Estimated by a model fitted to DFT

Within surrogate HSE06, Fe on Hf's site next to interstitial H in monoclinic HfO2 (space group P21/c) is found to have a binding energy (positive if they attract) (Fermi level at the conduction band's bottom) of -0.29 eV.

A Cr_i interstitial beside Ti in place of one Si atom in 4H-SiC was studied in ML-predicted HSE06, where its binding energy of the pair in charge state -1 equals 1.1 eV.